Machine-learning estimates for materials that may not exist (not simulated directly).

| Crystal | Method | Remark | Electron barrier from the first layer into the second [eV] |
|---|---|---|---|
| NaSbO₃/KTaO₃ heterojunction on CaHf₀.₅Sn₀.₅O₃(001) | an ML model of a dielectric-dependent hybrid with spin–orbit coupling | this method failed a lab check | 1.18 |
| KNbO₃/K₀.₅Na₀.₅Ta₀.₂₅Nb₀.₇₅O₃ heterojunction on La₀.₅Bi₀.₅Al₀.₂₅Sc₀.₇₅O₃(001) | an ML model of a dielectric-dependent hybrid with spin–orbit coupling | this method failed a lab check | 0.19 |
| Pb₀.₅Ca₀.₅HfO₃/SrHf₀.₂₅Zr₀.₇₅O₃ heterojunction on BaSn₀.₅Ge₀.₅O₃(001) | an ML model of a dielectric-dependent hybrid with spin–orbit coupling | this method failed a lab check | 0.11 |
| SrSnO₃/Ca₀.₅Ba₀.₅HfO₃ heterojunction on PrScO₃(001) | an ML model of a dielectric-dependent hybrid with spin–orbit coupling | this method failed a lab check | 1.86 |
| NaNb₀.₂₅Ta₀.₇₅O₃/SrHf₀.₅Zr₀.₅O₃ heterojunction on SrZrO₃(001) | an ML model of a dielectric-dependent hybrid with spin–orbit coupling | this method failed a lab check | 2.06 |
| β-AlGa₀.₇₅In₀.₂₅O₃/β-In₀.₅Al₁.₅O₃ heterojunction on β-Al₀.₅In₀.₅GaO₃(001) | an ML model of a dielectric-dependent hybrid with spin–orbit coupling | this method failed a lab check | 0.30 |
| Ag₀.₅K₀.₅TaO₃/BaGe₀.₇₅Hf₀.₂₅O₃ heterojunction on PrScO₃(001) | an ML model of a dielectric-dependent hybrid with spin–orbit coupling | this method failed a lab check | -0.23 |
| β-Ga₂O₃/β-Ga₀.₅Al₁.₅O₃ heterojunction on β-Al₀.₇₅In₀.₂₅GaO₃(010) | an ML model of a dielectric-dependent hybrid with spin–orbit coupling | this method failed a lab check | 1.47 |
| YLuO₃/Na₀.₅K₀.₅NbO₃ heterojunction on KTaO₃(001) | an ML model of a dielectric-dependent hybrid with spin–orbit coupling | this method failed a lab check | -3.62 |
| β-AlIn0.5Ga0.5O3/β-In0.25Ga1.75O3 on β-Ga2O3(−201) | an ML model of a dielectric-dependent hybrid with spin–orbit coupling | this method failed a lab check | -0.33 |
| β-Al₀.₅In₀.₂₅Ga₁.₂₅O₃/β-Ga₁.₅Al₀.₅O₃ heterojunction on β-Ga₂O₃(2̄01) | an ML model of a dielectric-dependent hybrid with spin–orbit coupling | this method failed a lab check | 0.06 |
| KTaO₃/SrSnO₃ heterojunction on SrHf₀.₇₅Ti₀.₂₅O₃(001) | an ML model of a dielectric-dependent hybrid with spin–orbit coupling | this method failed a lab check | 0.12 |
| AgNbO₃/PbTiO₃ heterojunction on LaScO₃(001) | an ML model of a dielectric-dependent hybrid with spin–orbit coupling | this method failed a lab check | 0.40 |
| SrHf0.75Ti0.25O3/Ba0.5Sr0.5ZrO3 on Ba0.5Sr0.5Hf0.25Sn0.75O3(001) | an ML model of a dielectric-dependent hybrid with spin–orbit coupling | this method failed a lab check | 0.55 |
| PbTiO₃/KNb₀.₅Ta₀.₅O₃ heterojunction on CaTiO₃(001) | an ML model of a dielectric-dependent hybrid with spin–orbit coupling | this method failed a lab check | -0.28 |
| Sr₀.₅Pb₀.₅Hf₀.₂₅Sn₀.₇₅O₃/PbZrO₃ heterojunction on PbZr₀.₂₅Ti₀.₇₅O₃(001) | an ML model of a dielectric-dependent hybrid with spin–orbit coupling | this method failed a lab check | -0.55 |